a-Si₀.₁Se₀.₈₄S₀.₀₆ | ML-r2SCAN+rVV10 (remark: a learned potential made the glass) | ⟨CN⟩ 2.2
a-Ge₀.₂₉Te₀.₃₆Se₀.₃₅ | ML-r2SCAN+rVV10 (remark: a learned potential made the glass) | ⟨CN⟩ 2.6
a-Zn₀.₄Sn₀.₁₁Sb₀.₀₅Te₀.₄₄ | ML-r2SCAN+rVV10 (remark: a learned potential made the glass) | ⟨CN⟩ 3.8
amorphous Si39Ag29Se32 | ML-r2SCAN+rVV10 (remark: a learned potential made the glass) | ⟨CN⟩ 4.7
a-Ge₀.₂₆Te₀.₃₆Se₀.₃₈ | ML-r2SCAN+rVV10 (remark: a learned potential made the glass) | ⟨CN⟩ 2.6
a-As₀.₃₆Se₀.₆₄ | ML-r2SCAN+rVV10 (remark: a learned potential made the glass) | ⟨CN⟩ 2.4
amorphous C66B27Si7 at 2.527 g/cm³ | ML-r2SCAN+rVV10 (remark: a learned potential made the glass; the potential biases the coordination) | ⟨CN⟩ 3.6
amorphous Ge48S32Te20 | ML-r2SCAN+rVV10 (remark: a learned potential made the glass) | ⟨CN⟩ 2.9
a-Sb₀.₄₂P₀.₀₈Te₀.₁₆Se₀.₃₄ | ML-r2SCAN+rVV10 (remark: a learned potential made the glass) | ⟨CN⟩ 2.6
amorphous Ta42W24Si34 at 1.830 g/cm³ | ML-r2SCAN+rVV10 (remark: a learned potential made the glass; the potential biases the coordination) | ⟨CN⟩ 8.7
amorphous Ti₀.₅₆Co₀.₁₅Si₀.₂₉ alloy | ML-r2SCAN (remark: a learned potential made the glass) | ⟨CN⟩ 12.2
amorphous Co66Ta22P12 | ML-r2SCAN (remark: a learned potential made the glass) | ⟨CN⟩ 12.2
a-Ge₀.₃₃Si₀.₁₈Sb₀.₃Te₀.₁₉ | ML-r2SCAN+rVV10 (remark: a learned potential made the glass) | ⟨CN⟩ 3.4
a-Ga₀.₀₈Sb₀.₄₆Te₀.₂₇Se₀.₁₉ | ML-r2SCAN+rVV10 (remark: a learned potential made the glass) | ⟨CN⟩ 2.8
amorphous Al50H50 at 1.766 g/cm³ | ML-r2SCAN+rVV10 (remark: a learned potential made the glass; the potential biases the coordination) | ⟨CN⟩ 5.1
amorphous As37Sb21Te25Se17 | ML-r2SCAN+rVV10 (remark: a learned potential made the glass) | ⟨CN⟩ 2.7